Surrogate-model predictions

## monoclinic ZrO2, tungsten replacing a zirconium atom beside substitutional hafnium on the zirconium sublattice
surrogate HSE06 results
equilibrium binding energy at mid-gap: 0.05 eV